Learned estimates of DFT results (not calculations):

YBiO3 (space group R3c)
functional: ML-DD-RSH-CAM
estimated band gap: 5.06 eV

RaSr(O2)2 (space group C2/m)
functional: ML-HSE
estimated band gap: 4.34 eV

CaTcO4Cl (space group C2/m)
functional: ML-HSE
estimated band gap: 3.44 eV

Ba3(AsO4)2 (space group P21/c)
functional: ML-HSE
estimated band gap: 6.03 eV